Learned estimates of DFT results for real and hypothetical materials (not simulated directly).

GeC6N4H8F6 (Cmmm, no. 65) / ML-r2SCAN+rVV10 / mean electron effective mass 2.47 electron masses
InReTe8Mo3W2 (Pnma, no. 62) / ML-r2SCAN+rVV10 / mean electron effective mass 1.00 electron masses
Li4I3Cl (Pmn2_1, no. 31) / ML-r2SCAN+rVV10 / mean electron effective mass 0.39 electron masses
NaSrAlH6 (F-43m) / ML-DFT (r2SCAN) / mean electron effective mass 0.41 electron masses
SnPt3K2S6 (P-3m1, no. 164) / ML-DFT (r2SCAN) / mean electron effective mass 0.57 electron masses
ZnCoPuO4 (Imma) / ML-r2SCAN+U / mean electron effective mass 7.8 electron masses
NiFe2V2O8 (P2_1, no. 4) / ML-r2SCAN+U / mean electron effective mass 12.6 electron masses
Li3Sb3As2P4Se18 (P1, no. 1) / ML-r2SCAN+rVV10 / mean electron effective mass 0.97 electron masses